Machine-learning estimates for real and hypothetical materials (not first-principles results)

ML-r²SCAN+U run on zinc oxide (#225), (311) slab finished: E_vac − E_VBM = 5.6 eV